Rough figures, taken from calculations and perturbed at random

tetragonal ZrO2, F interstitial carrying total charge -1 / approximate HSE06 (remark: With this defect the whole of the smaller supercell can distort from the tetragonal structure, and fall in r2SCAN by 0.4 eV) / kinetic barrier to long-range diffusion (in all three dimensions) 0.84 eV